A fitted model's guesses for possibly hypothetical materials.

formula & symmetry & functional & spectral reflectance R(λ) at 550 nm [%] \\
\hline
Mg$_3$Rh$_3$Si$_8$ & F$\bar{4}$3m, no. 216 & ML-r2SCAN & 49.7 \\
Rh$_6$PtPd & C2/m, no. 12 & ML-r2SCAN & 81.3 \\